Estimates for ideal, clean interfaces

1. Ni(001) on a Ga$_2$O$_3$(0001) (corundum type) substrate: ML-predicted r2SCAN+rVV10 (remark: this method failed a lab check: a work of adhesion's change between two substrates) ideal work of separation 1.85 J/m^2